Predictions of a model fitted to DFT for possibly hypothetical materials (not simulated directly)

formula	method	remark	ideal work of separation (W_sep) [J m⁻²]
Fm-3m BaTe(100) on Pnma TlAgTe(100)	ML-r²SCAN+rVV10	this method failed a lab check	0.48
orthorhombic Y3Ge5(011)/MgAs2O6(100) (P42/mnm) interface	ML-r²SCAN+rVV10	this method failed a lab check	2.75
Fm-3m LiCl(100) on P63mc BeO(10-10), fit 3	ML-r²SCAN+rVV10	this method failed a lab check	0.43
scheelite-type SrZnF4(001)/c-BN(110) interface	ML-r²SCAN+rVV10	this method failed a lab check	1.26
orthorhombic CaNb2O4(100)/trigonal BaMg2As2(0001) interface	ML-r²SCAN+rVV10	this method failed a lab check	1.08
cubic SrF2(110)/orthorhombic BaSi2O5(100) interface	ML-r²SCAN+rVV10	this method failed a lab check	0.76
hexagonal BaAgP(0001)/tetragonal InGaP2(100) [zincblende (110)] interface	ML-r²SCAN+rVV10	this method failed a lab check	0.70
rhombohedral Ni3Se2(10-11)/rhombohedral Al2O3(01-12) interface	ML-r²SCAN+rVV10	this method failed a lab check	0.65
rhombohedral BaGeF6(01-12)/SnSe(100) (Pnma) interface	ML-r²SCAN+rVV10	this method failed a lab check	0.25
rhombohedral BaSiF6(11-20)/monoclinic ScNbO4(010) interface	ML-r²SCAN+rVV10	this method failed a lab check	0.61
trigonal Ge2Sb2Te5(0001)/cubic BaZrO3(110) interface	ML-r²SCAN+rVV10	this method failed a lab check	0.36
hexagonal C(0001)/orthorhombic CaMnO3(010) interface	ML-r²SCAN+rVV10	this method failed a lab check	0.49
orthorhombic AlInN2(010) [wurtzite (10-10)]/orthorhombic BaMgF4(010) interface	ML-r²SCAN+rVV10	this method failed a lab check	0.77
orthorhombic Rh2S3(001)/orthorhombic Sr3P4(100) interface, lattice match 3	ML-r²SCAN+rVV10	this method failed a lab check	1.58
B2 TbMg(100)/CsCl-type TmTl(110) interface	ML-r²SCAN+rVV10	this method failed a lab check	1.94
fcc Co(111)/SiO2(001) (I-42d) interface	ML-r²SCAN+rVV10	this method failed a lab check	1.91
I-4 Cu2ZnSnSe4(001) on Pm-3m BaSnO3(100), fit 2	ML-r²SCAN+rVV10	this method failed a lab check	1.20
orthorhombic TiSi(210)/β′-NbRu(101) interface	ML-r²SCAN+rVV10	this method failed a lab check	3.78
cubic BaO(100)/orthorhombic Ag2SiO3(001) interface	ML-r²SCAN+rVV10	this method failed a lab check	1.31
fcc Pt(110)/cubic La(100) interface	ML-r²SCAN+rVV10	this method failed a lab check	4.86
marcasite-type NiSb2(010)/hexagonal TiSe(10-10) interface	ML-r²SCAN+rVV10	this method failed a lab check	0.93
bcc Li(100)/AlB2-type YSi2(10-10) interface	ML-r²SCAN+rVV10	this method failed a lab check	1.82
monoclinic Ba2ZnO3(010)/γ′-Cu3Al(021) interface	ML-r²SCAN+rVV10	this method failed a lab check	0.85
fcc Rh(111)/rock-salt NdSb(100) interface	ML-r²SCAN+rVV10	this method failed a lab check	2.80
cubic AlAs(110)/rhombohedral Bi2Te3(0001) interface	ML-r²SCAN+rVV10	this method failed a lab check	0.26
rhombohedral GeSb2Te4(0001)/monoclinic InGa3N4(010) [wurtzite (11-20)] interface	ML-r²SCAN+rVV10	this method failed a lab check	0.50
cubic C(100)/cubic PbSe(100) interface	ML-r²SCAN+rVV10	this method failed a lab check	1.40
hexagonal MoS2(0001)/trigonal CaMg2As2(10-11) interface	ML-r²SCAN+rVV10	this method failed a lab check	0.43
P4/mmm TiAlN2(001) [rock salt (100)] on F-43m AlAs(110)	ML-r²SCAN+rVV10	this method failed a lab check	1.17
rhombohedral RbIO3(11-20)/hexagonal BaAgP(11-20) interface	ML-r²SCAN+rVV10	this method failed a lab check	0.72
cubic Fe(110)/A-type Nd2O3(0001) interface	ML-r²SCAN+rVV10	this method failed a lab check	1.56
Fm-3m AgCl(100) on P21/c TaON(100)	ML-r²SCAN+rVV10	this method failed a lab check	0.77